A fitted model's guesses for possibly hypothetical materials (not simulated directly):

Crystal, Theory, Remark, Dens. [g/cm^3]
amorphous Co79Y13Zr8 alloy, ML-r2SCAN, a learned potential made the glass, 7.66
a-Se32Sn56Te12, ML-r²SCAN+rVV10, a learned potential made the glass, 5.69